A fitted model's guesses for known or invented materials.

Y2Mo4O15 (P2_1/c), Y-site Sc (Sc_Y) | ML-r2SCAN with HSE06 band edges (remark: further charges may be stable) | (+/0) CTL above the VBM: 1.0 eV
Na4TeO5 (I4/m), Na interstitial (Na_i) | ML-DD-RSH-CAM (remark: further charges may be stable) | (+/0) CTL above the VBM: 5.8 eV
HgIn4As4Se (R3m), interstitial H | ML-r2SCAN+rVV10 with HSE06 band edges (remark: further charges may be stable) | (+/0) CTL above the VBM: 0.3 eV
Ca4Sb2O (I4/mmm), missing Sb atom (V_Sb) | ML-r2SCAN+rVV10 with HSE06 band edges (remark: further charges may be stable) | (+/0) CTL above the VBM: 1.6 eV
Zn3WO6 (R-3), W-on-Zn antisite defect (W_Zn) | ML-r2SCAN with HSE06 band edges (remark: further charges may be stable) | (+/0) CTL above the VBM: 3.7 eV
9R perovskite barium metasilicate, O-site F (F_O) | ML-HSE06 (remark: further charges may be stable) | (+/0) CTL above the VBM: 5.0 eV
Sb2Co4O11 (C2/c), F on O's site | ML-r2SCAN with HSE06 band edges (remark: further charges may be stable) | (+/0) CTL above the VBM: 2.2 eV
ZnZrN2 (P3m1), Nb on Zr's site | ML-DD-RSH-CAM (remark: further charges may be stable) | (+/0) CTL above the VBM: 2.4 eV
lanthanum oxytelluride (I4/mmm), Te-site I (I_Te) | ML-r2SCAN with HSE06 band edges (remark: further charges may be stable) | (+/0) CTL above the VBM: 2.6 eV
MgBa4S5 (I-4), S-on-Ba antisite defect (S_Ba) | ML-r2SCAN+rVV10 with HSE06 band edges (remark: further charges may be stable) | (+/0) CTL above the VBM: 0.7 eV
La2Y4O9 (P1), Y-site Sn (Sn_Y) | ML-HSE06 (remark: further charges may be stable) | (+/0) CTL above the VBM: 3.7 eV
LaMg3Bi3 (R-3), La-site Sc (Sc_La) | ML-HSE06 (remark: further charges may be stable) | (+/0) CTL above the VBM: 0.0 eV
zinc sulfide (P3m1), S-site F (F_S) | ML-HSE06 (remark: further charges may be stable) | (+/0) CTL above the VBM: 2.8 eV
SrBa3Ge2 (Pmc21), interstitial Ba | ML-HSE06 (remark: further charges may be stable) | (+/0) CTL above the VBM: 0.5 eV
In24Al7BiP32 (P-43m), Al vacancy | ML-HSE06 (remark: further charges may be stable) | (+/0) CTL above the VBM: 0.8 eV
ZnFeAlTe4 (R3m), Fe on Zn's site | ML-r2SCAN with HSE06 band edges (remark: further charges may be stable) | (+/0) CTL above the VBM: 0.3 eV